Task: estimate the ML-r2SCAN+rVV10 result for Mn2Zn3As4 (space group P-4m2).
Answer: predicted band gap 0.00 eV

Q: What does ML-r2SCAN give for Mg2Sc9Al2Rh10 (space group Pmm2)?
A: The predicted band gap is 0.00 eV.

Task: estimate the ML-r2SCAN result for Hf2Cu4ZnAl (space group P-3m1).
Answer: predicted band gap 0.00 eV

Task: estimate the ML-r2SCAN result for Mg12Al15Sn5 (space group R3).
Answer: predicted band gap 0.00 eV